Estimated by a model fitted to DFT

| compound | symmetry | case | method | migration barrier [eV] |
|---|---|---|---|---|
| hafnia | P2_1/c | vanadium diffusing interstitially, monoclinic, singly positive | ML-DFT (r2SCAN) | 2.88 |